These calculated values have been blurred a little, so none is exact

We ran approximate r2SCAN on substitutional Zn on the Al sublattice diffusing with a Al vacancy in the -4 charge state in α-Al2O3 (remark: The guest and the vacancy have formal charges of one sign, so they may repel, and be kept together only by the definition) and found that its energy barrier for diffusion (excluding formation) (along [1 2 -1]) is 2.73 eV.
When the -1 state of Al substituting Zn and migrating via a Zn vacancy in ZnSe (zinc-blende) is calculated with approximate HSE06, the activation energy for migration (in all three dimensions) is 1.99 eV.
When interstitial O atoms in charge state -2 in SiC (P63mc) (4H) is calculated with approximate r2SCAN, the migration enthalpy (within the (0 0 1) plane) is 2.97 eV.
We ran approximate r2SCAN on F atom at an interstitial site, q = +1 in SnO2 (rutile) and found that its migration barrier (along [1 1 0]) is 1.13 eV.